Within ML-r²SCAN, BaSi₆/Si (110), with segregated Ag is found to have an interfacial energy γ of 0.5 J m-2.
Within ML-HSE06 on a learned potential's paths, Mg migration by the vacancy mechanism in Mg2SnO4 (P4122) (charge: 2, path: the easiest) is found to have a migration energy barrier of 0.8 eV.
Al₂ZnTeS₃ (Imm2) was studied in ML-r2SCAN and r2SCAN+rVV10, where its static ε_r equals 8.
Ba2InGa3Si4 (P-4m2) was studied in ML-r²SCAN, where its bulk elastic modulus equals 59 GPa.
Within ML-HSE, ordered RbHf₀.₅Zr₀.₅TaO₅ (Cc) is found to have a predicted VBM–CBM gap of 4.7 eV.
the Sc₂BiAu (10-14) surface (R-3m) was studied in ML-RPBE, where its RPBE adsorption energy of COOH equals -1.3 eV.
Within ML-r²SCAN, the crystalline Ga₃TaN₄/a-ZrO₂ interface, with 2 interfacial O atoms per nm² (remark: a learned potential made the glass) is found to have an unrelaxed work of separation of 3.2 J m-2.
MgSc₄Ga₂AgC₂ (P1) was studied in ML-r²SCAN, where its intrinsic resistivity at 300 K equals 55 micro-ohm cm.
Within ML-r²SCAN, one niobium and one molybdenum atom with their lattice sites swapped in Nb₂MoO₆ (P-31m) (charge: 0) is found to have an E_f (close antisite pair) of 0.8 eV.
Within ML-r2SCAN+rVV10, glassy Si₀.₉₇Zr₀.₀₃O₂ (remark: a learned potential made the glass) is found to have a mass density of 2.3 g cm⁻³.
Zr₂Pd/Ga₂AsSb (110) was studied in ML-r2SCAN with HSE06 band edges (remark: this method failed a lab check), where its φ_Bn equals 0.0 eV.
Within ML-r2SCAN+rVV10, CuZn(110) on K-ended KMgF3(001) (cubic perovskite structure) (remark: this method failed a lab check) is found to have a work of interfacial separation per unit area of 0.3 J m-2.